Estimates, from a fitted model

Columns: ML-estimated band gap energy [eV]; ML-estimated total thermal conductivity [W m⁻¹ K⁻¹]; ML-estimated bulk modulus [GPa]; ML-estimated nanoindentation hardness [HV]; ML-estimated Debye θ [K]
Hf<sub>0.9</sub>Y<sub>0.1</sub>O<sub>1.94</sub> is 5.8 3.16 192 1310 455
Mg<sub>5</sub>Bi<sub>14</sub>O<sub>26</sub> is 2.8 1.65 67 442 267
SbSCl<sub>0.76</sub>Br<sub>0.24</sub> is 2.1 0.95 24.3 78 180
Tb<sub>5</sub>AgSe<sub>8</sub> is 1.7 1.13 66 306 226
Mn<sub>0.3</sub>TePb<sub>0.7</sub> is 0.51 0.99 36.2 75 160
K<sub>0.04</sub>Ag<sub>0.96</sub>RhO<sub>2</sub> is 1.7 7.2 158 578 294
K3Sb2Cl9 is 2.9 0.56 15.2 59 180
KInTe<sub>2</sub>S<sub>6</sub> is 2.0 0.83 19.9 116 183